Q: What does ML-DFT-r2SCAN give for Co at infinite dilution in body-centered cubic Al?
A: The heat of solution ΔH_sol from the pure element is -0.79 eV.

Task: estimate the ML-DFT-r2SCAN result for the (100) face of BaGeP2 in No. 122.
Answer: surface formation energy 0.58 J/m²

Q: What does ML-r2SCAN+rVV10 give for C3H20Cl2F2O5Ir in No. 3?
A: The electron effective mass is 29 m_e.

Task: estimate the ML-DFT-r2SCAN result for the (0001) face of KCo2Al9 in No. 191.
Answer: work function 3.03 eV

Task: estimate the ML-DFT-r2SCAN result for Ba4GaON3 in Pbca.
Answer: estimated band-gap energy 1.43 eV

Q: What does ML-DFT-PBEsol give for Y4Hf6Ge2N5 in C2/m?
A: The shear modulus μ is 96 GPa.

Q: What does ML-r2SCAN+rVV10 give for PbZrO3(001) [Pbam] on top of Cd(0001) [P63/mmc] (remark: this method failed a lab check)?
A: The ideal work of separation (W_sep) is 0.81 J/m².

Q: What does ML-DFT-r2SCAN give for Sb4TeIrO7 in No. 8?
A: The shear modulus μ is 18.4 GPa.

Q: What does ML-DFT-r2SCAN give for the (031) face of In3SI2 in No. 44?
A: The surface formation energy is 0.08 J/m².

Q: What does ML-DFT-r2SCAN give for the Mo host with Ca solute at T = 750 K?
A: The ΔG_seg at grain boundaries is -1.45 eV.

Task: estimate the ML-DFT-r2SCAN result for Sn3WO6 in No. 146 (remark: without LO-TO splitting).
Answer: highest optical phonon frequency at Γ 805 1/cm

Q: What does ML-DFT-r2SCAN give for a RuY/amorphous HfO2 gate stack (remark: a learned potential made the glass; this method failed a lab check)?
A: The EWF is 3.35 eV.

Task: estimate the ML-DFT-r2SCAN result for MgBeZn5Se7 in No. 215 (remark: without LO-TO splitting).
Answer: highest optical phonon frequency at Γ 427 1/cm

Q: What does ML-r2SCAN with HSE06 band edges give for Y vacancy in YSbO3 in R3c (in the growth that favours it most) (remark: further charges may be stable)?
A: The energy of defect formation with the Fermi level at the gap centre is 1.54 eV.

Task: estimate the ML-r2SCAN+rVV10 with HSE06 band edges result for a native germanium interstitial (Ge_i) in CdGeAs2 in No. 122 (remark: further charges may be stable).
Answer: trap level Et − Ev (1+/0) 0.47 eV

Q: What does ML-DFT-HSE06 give for the (30-1) face of ordered MgSnAs1.5P0.5 in No. 5 (from the bulk band edges)?
A: The ionization energy is 5.53 eV.

Q: What does ML-DD-RSH-CAM with spin-orbit coupling give for NaYZn2Te4 in No. 164?
A: The estimated band-gap energy is 1.72 eV.

Task: estimate the ML-DFT-r2SCAN result for ScNi2Bi in No. 225.
Answer: plasma frequency 3.95 eV

Task: estimate the ML-HSE06+SOC result for InAs0.9375Sb0.0625/AlSb on InP(001) (remark: this method failed a lab check).
Answer: valence band step from AlSb to InAs0.9375Sb0.0625 -0.22 eV

Q: What does ML-DFT (LDA) give for Cd5TeSe4 in I-4?
A: The incompressibility is 55 GPa.

Task: estimate the ML-r2SCAN with HSE06 band edges result for ErAu on 6H-SiC(0001) (remark: this method failed a lab check; 4f levels left out).
Answer: n-type barrier height 1.22 eV

Q: What does ML-r2SCAN+rVV10 give for NbP(101) [I41md] on top of CuInSe2(110) [I-42d] (remark: this method failed a lab check)?
A: The ideal work of separation (W_sep) is 1.64 J/m².

Task: estimate the ML-DFT-r2SCAN result for CrPd15Sn4 in No. 123.
Answer: plasma frequency 2.35 eV

Task: estimate the ML-DFT-HSE06 result for SrSb2S3Br2 in No. 62.
Answer: ion-clamped dielectric constant 6.47

Q: What does ML-r2SCAN+rVV10 give for monolayer MoSi2N4 on Ta(111)?
A: The unrelaxed interfacial cleavage energy is 0.61 J/m².

Task: estimate the ML-r2SCAN with hybrid band edges result for an amorphous Al0.9Y0.1O1.5 gate dielectric on GaN (remark: a learned potential made the glass; this method failed a lab check).
Answer: conduction-edge offset (Al0.9Y0.1O1.5 relative to GaN) 2.41 eV

Q: What does ML-r2SCAN+U give for SrAs2F6 in No. 162?
A: The electron effective mass is 1.14 m_e.

Task: estimate the ML-DFT-HSE06 result for a francium vacancy (V_Fr) in FrCl4F in No. 12 (remark: further charges may be stable).
Answer: acceptor ionization energy (0/1-) 0.76 eV

Task: estimate the ML model of a dielectric-dependent hybrid+SOC result for BaSnO3/PbTiO3 on Sr0.5Pb0.5Sn0.25Ti0.75O3(001) (remark: this method failed a lab check).
Answer: valence band step from PbTiO3 to BaSnO3 -1.75 eV

Q: What does ML-DFT-HSE06 give for In14Te7P28Se7S5 in No. 4?
A: The estimated band-gap energy is 1.30 eV.

Q: What does ML-DFT-r2SCAN give for Rb6CdCl8 in No. 225?
A: The hole effective mass mp* is 12.1 m_e.

Q: What does ML-r2SCAN+rVV10 give for W–B–Hf–O–N glass (22 at.% W, 3.8 at.% B, 3.2 at.% Hf, 56.8 at.% O and 14.2 at.% N) (remark: a learned potential made the glass)?
A: The formation energy per atom (E_form) is -2.12 eV atom⁻¹.